Rb2KAu3As2 [R-3m] by ML-r2SCAN+rVV10 -> m_e* (DOS) 0.44 m_0
Pb(111) on CoSi(001) (FeSi structure) by ML-r2SCAN+rVV10 -> film–substrate separation 2.21 angstrom